Surrogate-model predictions

{"formula": "hexagonal Re(0001)/rhombohedral Ba₃As₂O₈(011̄2)", "xc": "ML-r2SCAN+rVV10", "remark": "this method failed a lab check: work of separation", "work of interfacial separation [J/m²]": 0.85}
{"formula": "orthorhombic SiS₂(010)/orthorhombic SrSnO₃(010)", "xc": "ML-r2SCAN+rVV10", "work of interfacial separation [J/m²]": 0.34}
{"formula": "hexagonal Tc(101̄0)/fcc Al(110)", "xc": "ML-r2SCAN+rVV10", "work of interfacial separation [J/m²]": 3.72}
{"formula": "tetragonal TiSb₂(112)/D03 LaMg₃(111)", "xc": "ML-r2SCAN+rVV10", "work of interfacial separation [J/m²]": 2.37}
{"formula": "hexagonal Hf₂S(0001)/cubic CdS(110)", "xc": "ML-r2SCAN+rVV10", "remark": "this method failed a lab check: work of separation", "work of interfacial separation [J/m²]": 2.85}
{"formula": "tetragonal WSi₂(101)/cubic CoSi(111)", "xc": "ML-r2SCAN+rVV10", "work of interfacial separation [J/m²]": 3.9}
{"formula": "cubic DyH₂(110)/cubic GaN(110)", "xc": "ML-r2SCAN+rVV10", "remark": "this method failed a lab check: work of separation", "work of interfacial separation [J/m²]": 1.91}
{"formula": "Immm Nb3B4(001) on P21/c La2SiO5(010)", "xc": "ML-r2SCAN+rVV10", "remark": "this method failed a lab check: work of separation", "work of interfacial separation [J/m²]": 1.3}